According to an ML model of a learned potential, a-Te-Ge-As (10 at.% Ge and 9 at.% As, balance Te) has a mass density ρm of 5.52 g/cc.

According to ML-r2SCAN+rVV10 with HSE06 band edges, the Ni (100)/1L Bi2Te3 contact (remark: this method failed a lab check) has an Ec − EF at the interface of -0.61 eV.